Surrogate-model predictions

Fm-3m Ir(100) on P43212 Y2Ge2O7(001) was studied in ML-estimated r2SCAN+rVV10 (remark: this method failed a lab check: work of separation), where its ideal work of separation equals 1.39 J/m². Within ML-estimated r2SCAN+rVV10, cubic Ca3BiN(100)/cubic MgAl2O4(110) is found to have an ideal work of separation of 1.45 J/m². hexagonal WB2(0001)/cubic ZnS(110) was studied in ML-estimated r2SCAN+rVV10 (remark: this method failed a lab check: work of separation), where its ideal work of separation equals 2.71 J/m². Within ML-estimated r2SCAN+rVV10, the Y(0001)–YAlO3(001) (orthorhombic perovskite type) interface (remark: this method failed a lab check: a work of adhesion's change between two substrates) is found to have an ideal work of separation of 2.1 J/m². Within ML-estimated r2SCAN+rVV10, cubic ThSe(100)/orthorhombic CdP2(100) (remark: this method failed a lab check: work of separation) is found to have an ideal work of separation of 0.73 J/m². Within ML-estimated r2SCAN+rVV10, cubic TiN(100)/monoclinic Te2O5(100) (remark: this method failed a lab check: work of separation) is found to have an ideal work of separation of 2.66 J/m². Within ML-estimated r2SCAN+rVV10, tetragonal IrO2(110)/tetragonal V5Si3(100) is found to have an ideal work of separation of 5.69 J/m². Within ML-estimated r2SCAN+rVV10, hexagonal Ti(10-10)/tetragonal AgYTe2(100) (remark: this method failed a lab check: work of separation) is found to have an ideal work of separation of 2.04 J/m². the TiN(001)–In2O3(01−12) (corundum structure) interface was studied in ML-estimated r2SCAN+rVV10 (remark: this method failed a lab check: a work of adhesion's change between two substrates), where its ideal work of separation equals 2.18 J/m². Within ML-estimated r2SCAN+rVV10, P-31c Ti3O(0001) on P63/mmc Zn(0001) is found to have an ideal work of separation of 3.06 J/m². hexagonal La(0001)/trigonal BaMg2Bi2(0001) was studied in ML-estimated r2SCAN+rVV10 (remark: this method failed a lab check: work of separation), where its ideal work of separation equals 1.45 J/m². hexagonal BN(0001)/cubic ScPdSb(110) was studied in ML-estimated r2SCAN+rVV10, where its ideal work of separation equals 0.37 J/m². Within ML-estimated r2SCAN+rVV10, the Pb(111)–ZnO(10−10) (wurtzite type) interface (remark: this method failed a lab check: a work of adhesion's change between two substrates) is found to have an ideal work of separation of 0.77 J/m². tetragonal TaP(101)/cubic Cr(110) was studied in ML-estimated r2SCAN+rVV10, where its ideal work of separation equals 3.99 J/m². orthorhombic Cu2GeTe3(010)/hexagonal SrCuAs(10-12) was studied in ML-estimated r2SCAN+rVV10 (remark: this method failed a lab check: work of separation), where its ideal work of separation equals 1.1 J/m². tetragonal PdHg(101)/tetragonal Nb3Si2(111) was studied in ML-estimated r2SCAN+rVV10, where its ideal work of separation equals 2.92 J/m².